# A fitted model's guesses for real and hypothetical materials (not first-principles results)

ML-RPBE gives the (010) surface of Hf₂Ti₃N₄ in C2/m an E_ads(C) from RPBE of 0.1 eV.

ML-RPBE predicts that the (10-10) surface of Ir6Ga2B in P-62m has an adsorption energy of NH₂ calculated with the RPBE functional of -0.2 eV.

ML-r2SCAN+rVV10 with HSE06 band edges gives the I4₁/a SrMoO₄(001)/P4mm PbTiO₃(100) heterointerface a valence band offset ΔE_v (positive if lower in PbTiO₃) of -2.3 eV.

ML-r2SCAN with HSE06 band edges gives La₂Sb on top of 4H-SiC(0001) (remark: this method failed a lab check) an n-type barrier height of 1.0 eV.

ML-DFT-r2SCAN gives the (312) surface of VTc₂Si in P4/mmm a γ_surf of 2.8 J/m².

an ML model of a learned potential gives AlLaTaSiOx glass (Al:La:Ta:Si = 53:26:17:4) a density ρ of 5.1 g/cm3.

ML-HSE06 with spin–orbit coupling predicts that the ZnS₀.₃₇₅Se₀.₃₁₂₅Te₀.₃₁₂₅/InP heterojunction on a (001) GaAs substrate (remark: this method failed a lab check) has a conduction band offset ΔE_c (positive if lower in ZnS₀.₃₇₅Se₀.₃₁₂₅Te₀.₃₁₂₅) of -0.4 eV.

ML-DFT-HSE06 predicts that F vacancy in MgB2O3F2 in P21 (remark: further charges may be stable) has an ε(0/+) − E_v of 6.0 eV.

ML-DFT-r2SCAN gives CsEr₂Cu₃S₅ in Cmcm (remark: without LO-TO splitting) a highest-frequency Γ mode without LO–TO splitting of 348 cm⁻¹.

ML-DFT-r2SCAN predicts that the (112̄0) surface of LiSrCl₃ in R3c has a γ_surf of 0.3 J/m².

ML-r2SCAN+rVV10 predicts that the (112̄) surface of C₁₀H₁₀O₆ in C2/c has a γ_surf of 0.2 J/m².

ML-r2SCAN+rVV10 predicts that Ge–Sb–Se glass (30 at.% Ge, 4 at.% Sb and 66 at.% Se) (remark: a learned potential made the glass) has an energy of formation from the elements of -0.2 eV per atom.